Output of a DFT surrogate for possibly hypothetical materials:

Calculations on Ba7SrMg16O24 [P-1] with ML-r2SCAN yield a static dielectric constant of 14.5. With ML-r2SCAN, we obtain for CsRbInSb2 [P-1] a bulk modulus of 12.5 GPa. With ML-r2SCAN+rVV10, quasi-harmonic to first order, we obtain for Y4SiTe2S2 [C2/m] a mean linear thermal expansion at 300 K by r2SCAN of 10.5 10⁻⁶/K. With ML-r2SCAN+rVV10 with HSE06 band edges, we obtain for single-layer PtTe2 in contact with PdBi2 (remark: this method failed a lab check) an electron barrier of 0.54 eV. Calculations on an orthorhombic perovskite BaTiO3 (100)/trigonal SiO2 (10-10) heterostructure with ML-r2SCAN+rVV10 with HSE06 band edges yield a valence offset (film less substrate) of 1.52 eV. With ML-r2SCAN, we obtain for La3Os2O10 [C2/m] an estimated band gap of 0.10 eV. Calculations on a-HfO2 with a crystalline AlTc metal gate, interfacial oxygen 2 nm⁻² with ML-r2SCAN (remark: a learned potential made the glass; this method failed a lab check) yield an effective work function of 4.24 eV. Calculations on AcNdBi6Cl8O8 [Pca21] with ML-r2SCAN and HSE06 yield an electronic permittivity of 4.87. Calculations on Sr2Pd2GaAl [Ibam] with ML-r2SCAN yield a plasma frequency of 4.23 eV. Calculations on the (112) surface plane of Ba2Pt3CuSn4 [P-4m2] with ML-RPBE yield an adsorption energy of N by RPBE of 1.01 eV. With ML-r2SCAN+rVV10, we obtain for La24H38N4FeO4P2Se4 [P-1] a hole mass of 10.1 m_e. Calculations on O-doped Ag at 600 K with ML-r2SCAN yield a free energy of segregation to grain boundaries of -0.36 eV. Calculations on sodium scandium tetrafluoride [I41/a] (300 K) with ML-r2SCAN yield an isotopically pure lattice thermal conductivity of 2.20 W/(m K). With ML-r2SCAN, we obtain for La3Zn3Sn2 [Cmcm] a formation energy of -0.63 eV per atom. Calculations on RbHg3Mn3GeAs3S12 [R3] (temperature: 300) with ML-r2SCAN+rVV10 yield a mean lattice thermal conductivity with one isotope of each element at 300 K by the Boltzmann equation in r2SCAN of 0.53 W/(m K). With ML-r2SCAN with HSE06 band edges, we obtain for the sulfur vacancy (V_S) in AgInOS [Cc] (growth conditions most conducive to defect formation) (remark: further charges may be stable) a formation energy with Fermi level in mid gap of 1.07 eV. With ML-r2SCAN, we obtain for NaO2 [Pnnm] (at 300 K) an isotopically pure lattice thermal conductivity of 2.76 W/(m K). With ML-r2SCAN+rVV10, we obtain for the (11-20) surface of TiMg5 [P-3m1] a work function of 3.89 eV. With ML-r2SCAN+U, we obtain for RbYMnF6 [F-43m] a formation energy of -3.65 eV per atom. With ML-r2SCAN, we obtain for the (001) surface plane of Bi15ScO24 [Pm] a surface energy of 0.39 J/m². With ML-RPBE, we obtain for the (110) surface of Ta3W [Fm-3m] an adsorption energy of Cl by RPBE of -2.06 eV. Calculations on Li3Mg2Zn4Cu2Sn3 [P-3m1] with ML-r2SCAN, from the Fermi surface yield a mean plasma frequency of 5.13 eV. With ML-HSE06 + spin-orbit coupling, we obtain for Al0.625In0.375N/Ga0.9375Al0.0625N on a (0001) Mg0.0625Zn0.9375O substrate (remark: this method failed a lab check) a hole barrier from the first layer into the second of 0.00 eV. With ML-r2SCAN+rVV10, we obtain for cubic ZnTe (110) deposited on cubic ZnS (110), coincidence cell 2 (remark: this method failed a lab check) a work of separation of 0.27 J/m².